Machine-learning estimates, not calculations

[ML-predicted r²SCAN+rVV10] cubic La (110) deposited on tetragonal Ni3P (110): separation work = 2.86 J m⁻²
[ML-predicted r²SCAN+rVV10] tetragonal NbP (103) deposited on cubic YH2 (111): separation work = 2.02 J m⁻²
[ML-predicted r²SCAN+rVV10] P4/mmm TiAlN2(110) [rock salt (100)] on Fm-3m ErAs(100): separation work = 1.61 J m⁻²
[ML-predicted r²SCAN+rVV10] Fm-3m ThN(100) on P-62m Pd2Ge(10-10): separation work = 2.68 J m⁻²
[ML-predicted r²SCAN+rVV10] tetragonal Sr2ZnN2 (001) deposited on trigonal BaMg2P2 (0001): separation work = 1.27 J m⁻²
[ML-predicted r²SCAN+rVV10] cubic CaO (100) deposited on rhombohedral Ca2PI (10-14): separation work = 0.5 J m⁻²
[ML-predicted r²SCAN+rVV10] Fm-3m Al(111) on P-3m1 SnSe2(0001) (remark: this method failed a lab check: work of separation): separation work = 1.37 J m⁻²
[ML-predicted r²SCAN+rVV10] tetragonal FePt (100) deposited on trigonal MgI2 (0001) (remark: this method failed a lab check: work of separation): separation work = 0.46 J m⁻²
[ML-predicted r²SCAN+rVV10] tetragonal Ba2ZrO4 (001) deposited on cubic LaN (100): separation work = 0.55 J m⁻²
[ML-predicted r²SCAN+rVV10] Fe2P-type Pd2Si (0001) deposited on delafossite PtCoO2 (01-12): separation work = 2.24 J m⁻²
[ML-predicted r²SCAN+rVV10] face-centered cubic Rh (100) deposited on monoclinic Ir4Si5 (10-1): separation work = 4.32 J m⁻²
[ML-predicted r²SCAN+rVV10] tetragonal AlInP2 (100) [zincblende (110)] deposited on orthorhombic Ba3P4 (010): separation work = 0.97 J m⁻²
[ML-predicted r²SCAN+rVV10] P63/mmc Mg(10-10) on Pnma YCuS2(100) (remark: this method failed a lab check: work of separation): separation work = 0.7 J m⁻²
[ML-predicted r²SCAN+rVV10] cubic TiW (100) [bcc (100)] deposited on tetragonal Ba2HfS4 (001) (remark: this method failed a lab check: work of separation): separation work = 1.3 J m⁻²
[ML-predicted r²SCAN+rVV10] Cmcm YSi(010) on P63/mcm Y5Ge3(0001): separation work = 1.88 J m⁻²
[ML-predicted r²SCAN+rVV10] rhombohedral Bi3Se4 (0001) deposited on B1 MgO (100) (remark: this method failed a lab check: work of separation): separation work = 0.26 J m⁻²
[ML-predicted r²SCAN+rVV10] cubic TmAu (111) deposited on trigonal MgBr2 (0001) (remark: this method failed a lab check: work of separation): separation work = 0.61 J m⁻²
[ML-predicted r²SCAN+rVV10] body-centered cubic Na (110) deposited on NaCl-type NaI (100) (remark: this method failed a lab check: work of separation): separation work = 0.16 J m⁻²
[ML-predicted r²SCAN+rVV10] trigonal Ti3O (0001) deposited on tetragonal WSi2 (110): separation work = 4.88 J m⁻²
[ML-predicted r²SCAN+rVV10] monoclinic Ta6S (10-1) deposited on trigonal BaSb2O6 (10-11) (remark: this method failed a lab check: work of separation): separation work = 3.66 J m⁻²
[ML-predicted r²SCAN+rVV10] P42/mcm AgTaF6(001) on Fm-3m BaTe(100): separation work = 0.85 J m⁻²
[ML-predicted r²SCAN+rVV10] Zr (0001)/corundum-type Ga2O3 (11−20) interface (remark: this method failed a lab check: a work of adhesion's change between two substrates): ideal work of separation (W_sep) = 3.97 J m⁻²
[ML-predicted r²SCAN+rVV10] tetragonal TiAl (110) deposited on InSe (0001) [P-6m2] (remark: this method failed a lab check: work of separation): separation work = 1.21 J m⁻²
[ML-predicted r²SCAN+rVV10] rhombohedral B13C2 (01-12) deposited on orthorhombic GdScO3 (100) (remark: this method failed a lab check: work of separation): separation work = 2.82 J m⁻²
[ML-predicted r²SCAN+rVV10] hexagonal Ti (10-10) deposited on orthorhombic CaSnO3 (010) (remark: this method failed a lab check: work of separation): separation work = 4.51 J m⁻²
[ML-predicted r²SCAN+rVV10] orthorhombic Ca2Si (011) deposited on cubic PbF2 (111): separation work = 1.4 J m⁻²
[ML-predicted r²SCAN+rVV10] hexagonal close-packed Os (10-11) deposited on hexagonal HfB2 (11-20): separation work = 4.96 J m⁻²
[ML-predicted r²SCAN+rVV10] ε-Ni3N (0001) deposited on face-centered cubic Pb (111): separation work = 2.59 J m⁻²
[ML-predicted r²SCAN+rVV10] orthorhombic SiS2 (010) deposited on hexagonal Sr3GaN3 (0001): separation work = 0.35 J m⁻²
[ML-predicted r²SCAN+rVV10] hexagonal SrPd5 (0001) deposited on hexagonal Be (10-11): separation work = 4.23 J m⁻²
[ML-predicted r²SCAN+rVV10] orthorhombic MgGeN2 (100) deposited on tetragonal Na2HgO2 (001): separation work = 0.9 J m⁻²
[ML-predicted r²SCAN+rVV10] bcc Cs (100) deposited on tetragonal Mo2B (001): separation work = 1.18 J m⁻²